Surrogate-model predictions

surrogate r2SCAN gives diffusion of Zn-site Ti via Zn vacancies in zinc-blende ZnS (neutral) a migration barrier of 1.52 eV.
surrogate r2SCAN predicts that Mo migration by the interstitial mechanism in ZrO2 (space group P21/c) (monoclinic, charge 0) has a migration barrier of 2.67 eV.
surrogate HSE06 gives N hopping between interstitial positions in rhombohedral LaAlO₃ (+5 charge state) a migration barrier of 2.32 eV.
surrogate r2SCAN predicts that Sr migration by the interstitial mechanism in SnO2 (space group P42/mnm) (rutile, charge +2) has a migration barrier of 0.56 eV.